Machine-learning estimates, not calculations

[ML-estimated hybrid DFT (HSE06)] 2H-WSe2 in P63/mmc, Ca on W's site next to Zn on W's site (remark: shallow levels aren't counted): transition level above valence band (-1/-2) = 0.81 eV